orthorhombic RbLa2WO7 (space group Pca21, No. 29); ML-PBEsol+U; total infrared intensity 10045 km/mol
LaPO4 (space group I41/amd); ML-r²SCAN; total infrared intensity 5034 km/mol